Estimated by a model fitted to DFT

{"compound": "NdS(100) on top of CuAu3(111)", "method": "ML-r2SCAN+rVV10", "work of separation [J/m²]": 1.69}
{"compound": "Cmcm YGe(001) on Fd-3m Si(100)", "method": "ML-r2SCAN+rVV10", "remark": "this method failed a lab check: work of separation", "work of separation [J/m²]": 1.85}
{"compound": "C2/c BiVO4(010) on R-3m NaHF2(01-12)", "method": "ML-r2SCAN+rVV10", "work of separation [J/m²]": 0.54}
{"compound": "Ga(100) on top of PtSn(10-11)", "method": "ML-r2SCAN+rVV10", "work of separation [J/m²]": 2.48}
{"compound": "I4/mmm TiGa3(001) on P63/mmc WS2(0001)", "method": "ML-r2SCAN+rVV10", "remark": "this method failed a lab check: work of separation", "work of separation [J/m²]": 0.88}
{"compound": "TaMoN(001) on top of HgCdO2(010)", "method": "ML-r2SCAN+rVV10", "remark": "this method failed a lab check: work of separation", "work of separation [J/m²]": 2.21}
{"compound": "Pd7Se4(100) on top of FeSn(20-21)", "method": "ML-r2SCAN+rVV10", "work of separation [J/m²]": 2.46}
{"compound": "Rh(100) on top of MgTe(10-10)", "method": "ML-r2SCAN+rVV10", "remark": "this method failed a lab check: work of separation", "work of separation [J/m²]": 1.91}
{"compound": "P42/mnm IrO2(110) on Pnnm CaBr2(100)", "method": "ML-r2SCAN+rVV10", "remark": "this method failed a lab check: work of separation", "work of separation [J/m²]": 1.24}
{"compound": "ZrTe5(010) on top of Nd2O2Se(0001)", "method": "ML-r2SCAN+rVV10", "remark": "this method failed a lab check: work of separation", "work of separation [J/m²]": 0.4}
{"compound": "Cr3C2(101) on top of NiAl(110)", "method": "ML-r2SCAN+rVV10", "work of separation [J/m²]": 3.81}
{"compound": "Pm-3m ScPt3(110) on Pm-3m YPt3(100)", "method": "ML-r2SCAN+rVV10", "work of separation [J/m²]": 4.16}